Estimates, from a fitted model

Columns: ML-estimated band gap [eV]; ML-estimated volume per atom [Å³]; ML-estimated room-temperature thermal conductivity [W/mK]
SAgF 2.27, 17.66, 0.76
Sr$_{3}$As$_{2}$Se$_{8}$ 1.54, 27.6, 0.87
B$_{1.08}$Ga$_{0.92}$O$_{3}$ 6.02, 8.47, 14.4
FeCsTe$_{3}$O$_{8}$ (P$\bar{1}$, #2) 2.53, 16.96, 1.36
Ga$_{1.63}$Tb$_{0.37}$Se$_{3}$ 2.32, 25.1, 0.78
Cu$_{6.74}$Cs$_{0.26}$GeSe$_{5}$I (F$\bar{4}$3m, #216) 1.48, 20.9, 0.68
Cd0.68Be0.32Te 2.24, 29.4, 1.96
Mn$_{4}$LiP$_{3}$ 0.83, 14.29, 4.90
In$_{2}$Ca$_{3}$P$_{4}$ 1.48, 24.1, 2.59
PtBaI$_{4}$ 1.82, 39.6, 0.56
BaGe$_{0.97}$Sn$_{0.03}$O$_{3}$ 4.68, 16.88, 2.21
CdS$_{0.2}$Te$_{0.8}$ 1.46, 31.5, 1.86
AlCu4NbO8 2.04, 11.07, 2.56
magnesium indium telluride (MgIn$_{2}$Te$_{4}$) (I$\bar{4}$, #82) 1.61, 34.4, 1.35
PdCo$_{2}$S$_{4}$ 0.42, 15.55, 6.9
NaSb(AsO3)2 3.63, 15.21, 1.74
Ge$_{6}$Si 0.85, 22.2, 13.6
ScBiSSeO 0.62, 20.5, 1.29
KCuSb (Pnma) 0.99, 29.1, 2.03
TlBi$_{0.34}$Sb$_{0.66}$Te$_{2}$ 0.14, 33.1, 0.79
La$_{2}$K$_{2}$Sb$_{2}$Se$_{9}$ 1.48, 29.3, 0.74
CsTiAgSe3 0.81, 27.4, 0.385
Cr$_{2}$MnSe$_{4}$ (I$\bar{4}$, #82) 1.07, 20.9, 2.64
Yb$_{0.8}$AgBi$_{0.2}$Te$_{2}$ 0.57, 28.7, 0.55